Machine-learned estimates follow: all values approximate what the named method would give, and none is a calculation or measurement. Some random noise has been added.

When the nearest-neighbour pair of a vacancy left by a missing La atom and one Co atom in place of a host Al atom in LaAlO3 (R-3c) (remark: all defects neutral) is treated with ML-HSE06, the defect-defect binding energy is about -0.3 eV.
For the binding energy for interstitial C as a nearest neighbour of an interstitial Cl atom in AlN (remark: all defects neutral), the ML-HSE06 value is 2.90 eV.
What does ML-HSE06 give for the binding energy of the nearest-neighbour pair of Br on the O sublattice and interstitial Ru in rhombohedral LaAlO3 (remark: all defects neutral)? about 0.5 eV.
Note that the ML-HSE06 defect-pair binding energy for an interstitial Zn atom and the P-on-O substitution side by side in hexagonal La2O3 (remark: all defects neutral) is 3.7 eV.
The short answer is that the ML-HSE06 pair dissociation energy (energy needed to split the neutral pair into isolated neutral defects) for a defect pair in InP (F-43m) with Si occupying one P site next to interstitial W is 2.2 eV.
For a defect pair in monolayer MoS2 with one Cu atom adsorbed on the sheet next to a single As atom replacing S, we find the ML-HSE06 neutral-pair binding energy to be about 1.95 eV.
Note on the first-neighbour pair formed by As occupying one N site and a single Si atom replacing N in BN (F-43m): pair binding energy (energy of the isolated neutral defects minus that of the neutral pair) with ML-HSE06 is 1.49 eV.
For Br on the O sublattice immediately neighbouring an extra Ni atom between lattice sites in rutile GeO2, we find the ML-HSE06 binding energy (cost of moving the two defects far apart, all species neutral) to be about -0.1 eV.
Turning to a pair of adjacent defects in Si3N4 (P63/m) comprising Zr at an interstitial site and substitutional Bi on the N site, the ML-HSE06 binding energy (neutral pair relative to its separate neutral parts, positive if bound) amounts to about -0.8 eV.
Q: What is the ML-HSE06 complex binding energy (sum of the two neutral formation energies minus that of the neutral pair) for orthorhombic Si2N2O with interstitial Fe sitting right next to Te at a site normally held by O? A: about -0.01 eV.
In this work, the binding energy (cost of moving the two defects far apart, all species neutral) for substitutional N on the As site in the first coordination shell of substitutional Sb on the Ga site in InGaAs2 at the ML-HSE06 level is 1.2 eV.
The ML-HSE06 value of the binding energy (energy released when two neutral defects form a neutral pair) for a pair of adjacent defects in SiO2 (P3221) comprising Br at a site normally held by O and the V_O defect is 1.1 eV.
ML-HSE06 binding energy (cost of moving the two defects far apart, all species neutral) for the Ca_Al substitutional defect in the first coordination shell of Si on the As sublattice in zinc-blende AlAs: 0.0 eV.
